Within ML-r2SCAN meta-GGA, monoclinic AgGe₂BSe₆ (C2/c, #15) is found to have a phonon free energy at 298 K of -29 meV/atom.